Output of a DFT surrogate for real and hypothetical materials.

YGeSbO₆ [P-31c], at 300 K by ML-r2SCAN => off-diagonal contribution to lattice thermal conductivity in percent 2.6
Cu3SeS [P21/m] by ML-r2SCAN+rVV10 => cohesive energy of the solid 3.78 eV per atom
Al₄BaRb₆CsAs₉ [P4/nmm] by ML-r2SCAN+rVV10 => density-of-states mass md* for holes 2.60 m_e
CuZrNb₂ [P6₃/mmc] by ML-r2SCAN => vibrational Helmholtz free energy at 298 K -28 meV/atom
Ta₄ZrTl [F-43m] by ML-r2SCAN => average speed of sound 1.95 km s⁻¹
Sn₃CuPd₄Ca₂ [P-4m2] by ML-r2SCAN => universal anisotropy index A^U 2.63
ZrMn₂O₄ [P4₃22] by ML-r2SCAN+U => first moment of the normalized phonon density of states 318 1/cm
Mo(110)–FeB-type TiSi(210) interface by ML-r2SCAN+rVV10 (remark: this method failed a lab check) => Wad (capped at 2γ_metal) 4.22 J/m2
CuMgO₂ [C2/m] by ML-HSE06 => predicted Eg (with SOC) 3.40 eV
Co₂Ca₃Ge₄O₁₄ [Cm] by ML-r2SCAN+U => predicted aV (lowest direct gap) -0.87 eV
Y3Zr4O12F [R3], interstitial H by ML-r2SCAN, against HSE06's band edges => ionization energy of the deepest defect level, measured from the nearer band edge 2.01 eV
CoRh2TiO6 [R3] by ML-r2SCAN+U => energy of the lowest non-ferromagnetic order relative to the ferromagnetic state 0 meV per magnetic atom
MnMgSe₂ [Cmcm], at 300 K by ML-r2SCAN+rVV10 => ω at 50% κph accumulation 44.5 1/cm
ScBa₃P₃ [Pnma] by ML-r2SCAN + spin-orbit coupling => spin-splitting energy ΔE (CB) 0.0 meV
HgNa₂K₂P₂ [R-3m] by ML-r2SCAN+rVV10 => density-of-states mass md* for holes 5.1 m_e
Bi₄SiAu₇ [P-3m1] by ML-r2SCAN+rVV10 => formation energy with SOC 0.09 eV per atom